Values estimated by a neural network for materials that may not exist (not calculations):

Calculations on Y2Tm3Ga2Fe3Si5 (Pmma) with ML-r²SCAN yield a reflectivity (633 nm) of 48.7 %.

Calculations on Cu2NiAl (Pmmn) with ML-r²SCAN yield a reflectivity (633 nm) of 63.3 %.

With ML-r²SCAN, we obtain for MoNi6Ga (P4/mmm) a reflectivity (633 nm) of 67.8 %.

Calculations on Ag2Mg3Te2 (C2/m, monoclinic) with ML-r²SCAN yield a reflectivity (633 nm) of 40.6 %.

Calculations on Si2Sr3Zn2 (C2/m, monoclinic) with ML-r²SCAN yield a reflectivity (633 nm) of 43.9 %.

With ML-r²SCAN, we obtain for Au2Nb3W8Zn3 (R-3m, rhombohedral) a reflectivity (633 nm) of 58.5 %.

With ML-r²SCAN, we obtain for Ba7La (Immm, orthorhombic) a reflectivity (633 nm) of 61.0 %.

With ML-r²SCAN, we obtain for Al6Ni3RhSn8 (P4/mmm, tetragonal) a reflectivity (633 nm) of 67.4 %.